- LaYHf₄O₁₁ (space group Cm, No. 8): ML-HSE06 estimated Eg 6.0 eV
- In₀.₁₂₅Ga₀.₈₇₅As₀.₆₈₇₅Sb₀.₃₁₂₅/GaAs₁₋ₓPₓ (x = 0.5) interface, strained to GaP₀.₅Sb₀.₅ (001): ML-HSE06 + SOC (remark: this method failed a lab check) Ev(In₀.₁₂₅Ga₀.₈₇₅As₀.₆₈₇₅Sb₀.₃₁₂₅) - Ev(GaAs₀.₅P₀.₅) 0.4 eV
- Se₃₆As₃₄Sb₂₃Te₇ glass: ML-HSE06 (remark: a learned potential made the glass) estimated gap without tail states 1.7 eV
- Ca3Ag3Zn2 (space group P-6m2): ML-r2SCAN plasma frequency 4.7 eV
- Hf₃Sc₂Ti₅Al₃Ni (space group Cm, No. 8), (010) surface: ML-r2SCAN surface energy per unit area 1.9 J/m2
- zinc fluoride (space group P4₂/mnm, No. 136), F vacancy migration, ion charge: -1, path: the easiest: ML-HSE06 on a learned potential's paths E_mig 0.5 eV
- Pd₅PtSe₁₂ (space group C2/m, No. 12), (101̄) surface: ML-r2SCAN+rVV10 electron work function 5.5 eV
- Rh₂O₂(TeO₄) (space group C2/c, No. 15), Hᵢ defect, Δμ at the growth limit of lowest defect ΔHf: ML-r2SCAN with HSE06 band edges (remark: further charges may be stable) formation energy with the Fermi level at midgap 0.6 eV